Estimates, from a fitted model

# ML-estimated C44 [GPa]; ML-estimated formation enthalpy [eV/atom]
TeIr2.76Rh0.24: 46.0 0.08
KLiBrF5: 8.4 -1.97
TmBr3: 6.6 -2.16
Sr3Zn4F14: 26.6 -3.30
Pt0.74Rh0.26 (Fm-3m): 101 0.01
FeTbIr4: 106 -0.41
Sr3GdSIBr6: 13.3 -2.30
Cu2.9492Al0.9088Be0.1278Co0.0142: 85 -0.16